Surrogate-model predictions

ferroelectric orthorhombic hafnium oxide, pair made of a substitutional Si impurity at the Hf site and a substitutional Br impurity at the O site / ML-estimated DFT-HSE06 / pair binding energy for (Br$_{\mathrm{O}}$-Si$_{\mathrm{Hf}}$)$^{+}$ from Br$_{\mathrm{O}}^{+}$ + Si$_{\mathrm{Hf}}^{0}$ (> 0 is attractive): 1.44 eV
beta-Si3N4 [P63/m], Zr on Si's site next to interstitial C / estimated DFT-HSE06 (remark: shallow levels aren't counted) / ε(+/2+) − E$_{v}$: 0.98 eV
tin monoxide [P4/nmm], Mg hopping between interstitial positions, tetragonal, +2 charge state / surrogate DFT-r2SCAN / migration barrier: 0.67 eV
wurtzite zinc oxide, pair made of a substitutional Na impurity at the Zn site and a substitutional Mn impurity at the Zn site / ML-estimated DFT-HSE06 (remark: shallow levels aren't counted) / ε(−/0) − E$_{v}$: 1.57 eV
4H-silicon carbide [P6$_{3}$mc], pair made of Li at an interstitial site and a C interstitial / surrogate DFT-HSE06 (remark: shallow levels aren't counted) / ε(+/2+) − E$_{v}$: 0.75 eV
rhombohedral LaAlO3 [R-3c], Si on La's site next to interstitial Na / ML-estimated DFT-HSE06 / pair binding energy for (Si$_{\mathrm{La}}$-Na$_{\mathrm{i}}$)$^{0}$ from Si$_{\mathrm{La}}^{-}$ + Na$_{\mathrm{i}}^{+}$ (> 0 is attractive): 0.86 eV
α-quartz SiO2 [P3221], Ag on Si's site next to Zn on Si's site / ML-DFT-HSE06 / pair binding energy for Fermi energy at mid-gap (> 0 is attractive): -1.21 eV
baddeleyite (zirconia), pair made of a substitutional W impurity at the Zr site and a substitutional Ti impurity at the Zr site / surrogate DFT-HSE06 (remark: shallow levels aren't counted) / ε(−/0) − E$_{v}$: 3.8 eV
alumina [R-3c], vacancy-assisted diffusion of substitutional Mn on Al sites, corundum, -2 charge state / surrogate DFT-HSE06 / migration barrier: 2.55 eV
ZB gallium arsenide, pair made of a substitutional Sr impurity at the Ga site and a substitutional Cu impurity at the Ga site / estimated DFT-HSE06 / pair binding energy for neutral pair from neutral constituents (> 0 is attractive): 0.55 eV
cuprous oxide [Pn-3m], pair made of a Cu interstitial and a substitutional Sc impurity at the Cu site / surrogate DFT-HSE06 / pair binding energy for neutral pair from neutral constituents (> 0 is attractive): 1.12 eV
wurtzite gallium nitride, pair made of Co at an interstitial site and a substitutional Cl impurity at the N site / ML-DFT-HSE06 / pair binding energy for Fermi energy at the valence band edge (> 0 is attractive): -2.06 eV
2H-tungsten disulfide, pair made of a substitutional Sr impurity at the W site and a substitutional Mo impurity at the W site / surrogate DFT-HSE06 / pair binding energy for neutral pair from neutral constituents (> 0 is attractive): 0.08 eV
lanthanum oxide [P-3m1], vacancy-assisted diffusion of substitutional I on O sites, hexagonal, +3 charge state / ML-estimated DFT-r2SCAN / migration barrier: 2.05 eV
2H-MoS2 [P63/mmc], Hf on Mo's site next to O on S's site / ML-DFT-HSE06 / pair binding energy for (Hf$_{\mathrm{Mo}}$-O$_{\mathrm{S}}$)$^{2-}$ from Hf$_{\mathrm{Mo}}^{2-}$ + O$_{\mathrm{S}}^{0}$ (> 0 is attractive): 0.42 eV
yttrium oxide [Ia-3], Cl hopping between interstitial positions, bixbyite, -1 charge state / estimated DFT-r2SCAN / migration barrier: 1.56 eV
tantalum carbide [Fm-3m], vacancy-assisted diffusion of substitutional Mn on C sites, rock-salt / ML-predicted DFT-r2SCAN / migration barrier: 4.31 eV
diamond cubic silicon, pair made of Be at an interstitial site and a Pt substitutional / surrogate DFT-HSE06 / pair binding energy for (Pt$_{\mathrm{Si}}$-Be$_{\mathrm{i}}$)$^{-}$ from Pt$_{\mathrm{Si}}^{-}$ + Be$_{\mathrm{i}}^{0}$ (> 0 is attractive): 1.17 eV
cadmium telluride [F-43m], Mn hopping between interstitial positions, zinc-blende, neutral / ML-predicted DFT-r2SCAN / migration barrier: 0.46 eV
indium phosphide [F-43m], vacancy-assisted diffusion of substitutional Nb on In sites, zinc-blende, -1 charge state / ML-predicted DFT-HSE06 / migration barrier: 1.86 eV
gold [Fm-3m], vacancy-assisted diffusion of substitutional Co on Au sites, fcc / ML-DFT-r2SCAN / migration barrier: 0.56 eV
cubic indium oxide, pair made of a substitutional Be impurity at the In site and a substitutional B impurity at the In site / ML-DFT-HSE06 (remark: shallow levels aren't counted) / ε(−/0) − E$_{v}$: 1.48 eV
magnesium oxide [Fm-3m], pair made of a substitutional Ti impurity at the Mg site and a substitutional Hf impurity at the Mg site / estimated DFT-HSE06 (remark: shallow levels aren't counted) / ε(3+/4+) − E$_{v}$: 2.13 eV
zircon (ZrSiO$_{4}$), pair made of a substitutional Te impurity at the O site and a substitutional Na impurity at the Zr site / ML-estimated DFT-HSE06 / pair binding energy for (Na$_{\mathrm{Zr}}$-Te$_{\mathrm{O}}$)$^{-}$ from Na$_{\mathrm{Zr}}^{3-}$ + Te$_{\mathrm{O}}^{2+}$ (> 0 is attractive): 3.29 eV